According to ML-r²SCAN shifted to the HSE06 gap, InBa2O3Cl [P4/nmm] has a predicted energy difference ΔE (absorption onset minus band gap) of 0.737 eV.

According to ML-r²SCAN+rVV10, PaCuCsSe3(011) [Cmcm] has a predicted band gap at the surface of 0.19 eV.

At the ML-r²SCAN+rVV10 shifted to the HSE06 gap level, C7H5Br2O2Re [P21/m] shows an ideal solar cell efficiency for a 0.5 μm thick absorber with direct absorption only of 4.3 %.

At the ML-r²SCAN+U level, V2ZnO6 [C2/m] shows a vibrational free energy at 50 K of 74.0 meV/atom.